Rough figures, taken from calculations and perturbed at random

## HfZrO4 (Pc), first-neighbour pair formed by N substituting for O and Y occupying one Zr site, an ordered alloy
approximate HSE06 results
E_B (neutral): 2.02 eV

## HfSiO4, interstitial Ti atoms in the +4 charge state, zircon-type
approximate r2SCAN results
remark: r2SCAN's barrier changed by +0.55 eV from the smaller supercell to the larger, so it may not be converged in the cell's size
activation energy for migration (along [0 0 1]): 0.87 eV

## 4H-SiC (P63mc), B in place of one C atom paired with a C interstitial
approximate HSE06 results
remark: B_C–C_i(+3) has rearranged away from the named sites; B_C–C_i(+2) has rearranged away from the named sites
transition level for +3/+2 relative to the VBM: 1.53 eV

## CuAu-I ordered InGaAs2, S in place of one As atom next to S substituting for As, an ordered alloy
approximate HSE06 results
binding energy for S_As(+1) + S_As(+1) → S_As–S_As(+2): -0.18 eV

## polar orthorhombic HfO2 (Pca21), Al_Hf-Ta_Hf pair
approximate HSE06 results
remark: some electrons of Al_Hf–Ta_Hf(-3) may be the host's own; some electrons of Al_Hf–Ta_Hf(-4) may be the host's own; Al_Hf–Ta_Hf(-4) may not be converged
thermodynamic charge transition level (-3/-4) from the valence band: 5.8 eV

## quartz-type GeO2, Ni on interstitial sites with charge +2, unpaired electrons: 2
approximate r2SCAN results
hopping barrier for long-range diffusion (along [0 0 1]): 0.13 eV

## wurtzite AlN, substitutional Y on the Al sublattice next to Zr replacing an Al atom
approximate HSE06 results
charge-neutral pair binding energy: 0.18 eV

## fluorite CaF2, La occupying one Ca site directly beside a single O atom replacing F
approximate HSE06 results
remark: the host may rearrange around La_Ca–O_F(+2)
thermodynamic charge transition level (+2/+1) from the valence band: 1.02 eV

## beta-Si3N4 (P63/m), P on the Si site paired with P replacing a Si atom
approximate HSE06 results
remark: P_Si–P_Si(-6) may not be converged; some electrons of P_Si–P_Si(-6) may be the host's own; some electrons of P_Si(-3) may be the host's own
binding energy (positive if they attract) (P_Si(-3) + P_Si(-3) → P_Si–P_Si(-6)): -2.12 eV

## wurtzite GaN (P63mc), In on the Ga sublattice next to a single F interstitial
approximate HSE06 results
remark: In_Ga–F_i(+1) is lower with its parts further apart; In_Ga–F_i can rearrange into a lower defect; the host may rearrange around In_Ga–F_i(+1); F_i can rearrange into a lower defect
binding energy for In_Ga(0) + F_i(+1) → In_Ga–F_i(+1): -0.18 eV

## rock-salt ZrN, Nb substituting Zr and migrating via a Zr vacancy
approximate r2SCAN results
kinetic barrier to long-range diffusion (in all three dimensions): 4.64 eV

## beta-Ga2O3 (C2/m), Hf on Ga's site next to Sn on Ga's site
approximate HSE06 results
remark: at or just beyond a band edge in HSE06
transition level for +2/0 relative to the VBM: 4.58 eV

## bixbyite In2O3, Sn on In's site next to Zn on In's site
approximate HSE06 results
remark: the host may rearrange around Zn_In(+1)
binding energy (Fermi level at the host's own trapped hole's level): -0.53 eV

## alpha-Al2O3 (R-3c), complex of Ga at an Al site and a Si atom occupying an Al site
approximate HSE06 results
binding energy for Ga_Al(0) + Si_Al(+1) → Ga_Al–Si_Al(+1): 0.11 eV

## α-quartz SiO2, C on Si's site next to a vacancy of O
approximate HSE06 results
association energy for C_Si(0) + v_O(-1) → C_Si–v_O(-1): 1.45 eV

## zinc-blende GaAs (F-43m), nearest-neighbor pair of N at an As site and substitutional C on the As sublattice
approximate HSE06 results
binding energy (positive if they attract) (Fermi level at mid-gap): -0.13 eV

## bulk 2H-WS2, O replacing a S atom paired with the W vacancy
approximate HSE06 results
position of the -1/-2 level above the VBM: 1.09 eV

## silicon, interstitial N atom and C occupying one Si site side by side
approximate HSE06 results
binding energy (positive if they attract) (C_Si(0) + N_i(0) → C_Si–N_i(0)): 0.64 eV

## tetragonal SnO, substitutional Y on the Sn site paired with an empty O lattice site at nearest-neighbour distance
approximate HSE06 results
remark: Y_Sn–v_O(+3) has rearranged away from the named sites; Y_Sn–v_O(+1) has rearranged away from the named sites
energy of the +3/+1 transition above the valence band top: 0.16 eV

## zinc-blende ZnSe (F-43m), lithium atom occupying a zinc site beside lithium at a zinc site
approximate HSE06 results
position of the 0/-2 level above the VBM: 0.8 eV

## diamond, interstitial H next to interstitial H
approximate HSE06 results
binding energy of the pair in charge state 0: 2.52 eV

## rock-salt MgO, first-neighbour pair formed by Na substituting for Mg and the N_O substitutional defect
approximate HSE06 results
E(0/-1) − E_VBM: 1.93 eV

## ZnTe (F-43m), Cu on interstitial sites in the +1 charge state, zinc-blende
approximate HSE06 results
migration barrier (in all three dimensions): 0.13 eV

## monoclinic ZrO2, nearest-neighbour pair of Ge at a site normally held by Zr and N occupying one O site
approximate HSE06 results
binding energy (positive if they attract) (Ge_Zr(-2) + N_O(-1) → Ge_Zr–N_O(-3)): -0.55 eV